{"compound": "monoclinic C10H16N6O6", "space_group": "P2_1/c, monoclinic", "method": "ML-r2SCAN+rVV10", "electron effective mass [m_e]": 7.1}
{"compound": "monoclinic SrVO2(PO4)", "space_group": "P2_1/c, monoclinic", "method": "ML-r2SCAN", "electron effective mass [m_e]": 12.3}
{"compound": "orthorhombic Mn2GeO4", "space_group": "Pnma, orthorhombic", "method": "ML-r2SCAN+U", "electron effective mass [m_e]": 0.37}
{"compound": "orthorhombic Cs2Th2S5", "space_group": "Cmce, orthorhombic", "method": "ML-r2SCAN+rVV10", "electron effective mass [m_e]": 0.89}
{"compound": "trigonal NaYMgCl6", "space_group": "P-31c, trigonal", "method": "ML-r2SCAN+rVV10", "electron effective mass [m_e]": 3.8}
{"compound": "monoclinic Cs2MgPbSe4", "space_group": "P2/m, monoclinic", "method": "ML-r2SCAN+rVV10", "electron effective mass [m_e]": 0.33}
{"compound": "monoclinic CsSc3AsH2O9", "space_group": "P2_1, monoclinic", "method": "ML-r2SCAN", "electron effective mass [m_e]": 6.9}
{"compound": "BaCa2O3", "space_group": "P21/c", "method": "ML-r2SCAN", "electron effective mass [m_e]": 0.67}
{"compound": "trigonal VZn3Ir3F22", "space_group": "P3, trigonal", "method": "ML-r2SCAN+U", "electron effective mass [m_e]": 28}
{"compound": "monoclinic LiCu(SO4)Cl", "space_group": "C2/c, monoclinic", "method": "ML-r2SCAN", "electron effective mass [m_e]": 19.0}
{"compound": "tetragonal Ba2FeO2F2", "space_group": "I4/mmm, tetragonal", "method": "ML-HSE06", "electron effective mass [m_e]": 0.80}
{"compound": "trigonal RbSrLaBr6", "space_group": "P-31c, trigonal", "method": "ML-r2SCAN+rVV10", "electron effective mass [m_e]": 43}